Q: What does ML-r2SCAN give for trigonal FeCa₂N₂(0001) [#164]?
A: The E_surf is 0.7 J/m2.

Task: estimate the ML-r2SCAN result for orthorhombic Ca₂Ag₂Si(110) [#71].
Answer: E_surf 0.8 J/m2

Q: What does ML-r2SCAN give for monoclinic Ba₂In₁₃Cu₂Pt₃Rh₂(001) [#10]?
A: The E_surf is 0.7 J/m2.

Q: What does ML-r²SCAN+rVV10 give for orthorhombic Ca₂Ni₆Sb₂Te₉O₂(111) [#36]?
A: The E_surf is 0.5 J/m2.